Surrogate-model predictions for real and hypothetical materials (not first-principles results):

ML-HSE06 hybrid DFT predicts that MgHg₂ZnTe₄ (magnesium mercury zinc telluride) (space group I4̄) has an estimated band gap of 1.3 eV.

ML-r2SCAN meta-GGA predicts that the (001) surface plane of Zr₃V₂Zn₃ intermetallic (space group Cmcm) has a work function of 3.9 eV.

ML-r2SCAN with HSE06 band edges predicts that a substitutional Br impurity at the S site in CdS (cadmium sulfide) (space group F4̄3m) (remark: further charges may be stable) has a transition level above valence band (0/-1) of 2.5 eV.

ML-r2SCAN meta-GGA gives the (011) surface plane of Na₂TbCl₅ (sodium terbium chloride) (space group Pnma) (remark: 4f levels left out) an ionization energy of 7.3 eV.

ML-r2SCAN meta-GGA predicts that ScMn₅Fe₅Ir₂ intermetallic (space group P4/mmm) has a bulk modulus of 135 GPa.

ML-HSE06 hybrid DFT predicts that LiGaTi2O6 (space group C2/m) has an estimated band gap of 4.5 eV.

ML-r2SCAN+rVV10 gives KNa₂PSe₄ (space group I4̄2m) a mean electron effective mass of 0.5 m_e.

ML-HSE06 hybrid DFT predicts that the (010) Sm₂(HfN₂)₃ surface (space group C2/m) (from the bulk band edges) (remark: 4f levels left out) has an ionization energy of 3.8 eV.

ML-DFT (PBEsol) gives Ir₃VGe₄ (iridium vanadium germanide) (space group I4̄m2) a shear modulus of 73 GPa.

ML-r2SCAN meta-GGA gives Nb7Fe6 (space group R-3m) a formation energy of 0.0 eV/atom.

ML-r2SCAN+U gives CuSiNi₂O₅ (space group Pna2₁) a mean electron effective mass of 12 m_e.

ML-r2SCAN+rVV10 predicts that a NdGa₂ (0001)/HfSe₃ (001) junction (remark: this method failed a lab check) has a work of separation of 2.6 J/m².

ML-r2SCAN meta-GGA gives W9Au3C8 (space group P-6m2) (remark: without LO-TO splitting) a highest zone-center phonon frequency of 746 cm-1.

ML-r2SCAN meta-GGA gives the (311̄) LiGe₄Se₈ surface (space group C2/m) a surface energy of 0.2 J/m2.

ML-r2SCAN meta-GGA predicts that ScSbO4 (space group P2/c) has a shear modulus of 87 GPa.

ML-r2SCAN+rVV10 with HSE06 band edges gives Fm-3m Au(111) on Fm-3m Rb2S(110), fit 3 (remark: this method failed a lab check) an electron barrier of 1.3 eV.

ML-r2SCAN meta-GGA gives Hf₄Ba₂Ga₃C₃ (hafnium barium gallium carbide) (space group C2/c) a formation energy of -0.6 eV/atom.

ML-r2SCAN meta-GGA predicts that KBaGeNbO₆ (space group F4̄3m) has a shear modulus of 118 GPa.

ML-r2SCAN+rVV10 predicts that Sn₁₀GeBi₇Te₂ (space group Immm) has an estimated band gap of 0.0 eV.

ML-r2SCAN meta-GGA gives Fr₃TiF₇ (francium titanium fluoride) (space group P4/mbm) (remark: without LO-TO splitting) a highest zone-center phonon frequency of 612 cm-1.

ML-r2SCAN+rVV10 with HSE06 band edges gives a SrZn₂As₂ (0001)/Ca₂Nb₂O₇ (110) junction a valence offset (film less substrate) of 2.3 eV.

ML-r2SCAN+rVV10 with HSE06 band edges predicts that monolayer GaTe on Ru(0001) (remark: this method failed a lab check) has an electron barrier of 0.7 eV.

ML-r2SCAN meta-GGA gives RuNi₈Zn₂ intermetallic (space group C2/m) a plasma frequency of 3.4 eV.

ML-r2SCAN meta-GGA predicts that a-SiO₂/NbO_x/a-HfO₂ (3.6×10¹⁴ Nb atoms/cm² in the interlayer) (remark: a learned potential made the glass; this method failed a lab check; the HfO2 is largely crystalline) has a threshold shift of -0.24 V.